H-terminated diamond (100) contacted by HfRh; ML-r²SCAN; interfacial energy per unit area (γ_int): 1.79 J/m^2
β-Ga₂O₃ (001) contacted by ScPd₂Ga; ML-r²SCAN; interfacial energy per unit area (γ_int): -0.67 J/m^2
TaPt2 on Si(110); ML-r²SCAN; interfacial energy per unit area (γ_int): 0.14 J/m^2
GaAs (100) contacted by Nb₃Os; ML-r²SCAN; interfacial energy per unit area (γ_int): 0.83 J/m^2
Ge (110) contacted by TiC; ML-r²SCAN; interfacial energy per unit area (γ_int): 0.69 J/m^2
PdCoO2 on 6H-SiC(0001); ML-r²SCAN; interfacial energy per unit area (γ_int): -3.76 J/m^2
AlGaAs₂ (110) contacted by ErGa₃; ML-r²SCAN; interfacial energy per unit area (γ_int): 0.44 J/m^2
Si (110) contacted by AuSb₂, with interfacial Li; ML-r²SCAN; interfacial energy per unit area (γ_int): 0.50 J/m^2
Cu3Se2 on AlN(10-10); ML-r²SCAN; interfacial energy per unit area (γ_int): 1.83 J/m^2
V2H on c-BN(110); ML-r²SCAN; interfacial energy per unit area (γ_int): 2.86 J/m^2
c-BN (001) contacted by YZn₃; ML-r²SCAN; interfacial energy per unit area (γ_int): 3.27 J/m^2
AlGaN₂ (0001̄) contacted by Sc₅Sn₃; ML-r²SCAN; interfacial energy per unit area (γ_int): -0.21 J/m^2
CdTe (001) contacted by ErH₂; ML-r²SCAN; interfacial energy per unit area (γ_int): -0.20 J/m^2
YGe on BAs(001); ML-r²SCAN; interfacial energy per unit area (γ_int): -0.01 J/m^2
AlGaSb₂ (110) contacted by Ni₃Sn₄; ML-r²SCAN; interfacial energy per unit area (γ_int): 0.69 J/m^2
GdSi2 on InGaP2(001); ML-r²SCAN; interfacial energy per unit area (γ_int): -0.58 J/m^2
AlN (0001) contacted by SrSi; ML-r²SCAN; interfacial energy per unit area (γ_int): 1.65 J/m^2
InGaAs₂ (110) contacted by Au; ML-r²SCAN; interfacial energy per unit area (γ_int): 0.50 J/m^2
NbB2 on ZnSe(110); ML-r²SCAN; interfacial energy per unit area (γ_int): 1.19 J/m^2
InAs (110) contacted by NbCr₂; ML-r²SCAN; interfacial energy per unit area (γ_int): 0.69 J/m^2
O-terminated diamond (100) contacted by Hf₅Sn₃; ML-r²SCAN; interfacial energy per unit area (γ_int): -4.75 J/m^2
diamond (100) contacted by MgEr; ML-r²SCAN; interfacial energy per unit area (γ_int): 2.35 J/m^2
VSi2 on AlN(10-10); ML-r²SCAN; interfacial energy per unit area (γ_int): 2.69 J/m^2
ZnO (0001̄) contacted by ReSi; ML-r²SCAN; interfacial energy per unit area (γ_int): -0.98 J/m^2